Surrogate-model predictions

{"formula": "bixbyite In2O3", "sg": "Ia-3", "case": "V_In-Sr_In complex", "xc": "estimated HSE", "remark": "shallow levels aren't counted", "transition level ε(−1/0) measured from the VBM [eV]": 1.48}
{"formula": "cubic GaP", "case": "O_P-Mg_Ga complex", "xc": "ML-HSE", "pairing energy (positive = bound) for neutral defects [eV]": 2.76}
{"formula": "α-quartz SiO2", "sg": "P3221", "case": "Na_i-V_O complex", "xc": "ML-estimated HSE", "pairing energy (positive = bound) for EF at the VBM [eV]": -1.63}
{"formula": "orthorhombic Si2N2O", "case": "diffusion of N-site Ga via N vacancies, 1- charge state", "xc": "estimated r²SCAN", "migration barrier [eV]": 4.16}